At the ML-r2SCAN level, Au2 O16 Pd1 S4 in C2/m, no. 12 shows a shear modulus G of 12.0 GPa.